NiTi2O2(VO4)2 (space group P21) / ML-r²SCAN+U shifted to the HSE06 gap / Abbe number Vd 14.8
K2CrO4 (space group P2/c) / ML-r²SCAN+rVV10 shifted to the HSE06 gap / Abbe number Vd 20.0